Calculated results with some random noise added

{"formula": "diamond cubic Si", "sg": "Fd-3m", "case": "Ga_Si-V_Si pair", "xc": "approximate HSE06", "E_B (neutral) [eV]": 1.68}